Values estimated by a neural network for known or invented materials.

Task: estimate the ML-r2SCAN result for Zr5NbSb2 (I4/mcm).
Answer: enthalpy of formation -0.54 eV/atom

Q: What does ML-r2SCAN give for Ti4Zn2NiSn2O13 (Imm2) (remark: without LO-TO splitting)?
A: The maximum zone-center phonon frequency (no LO-TO splitting) is 765 1/cm.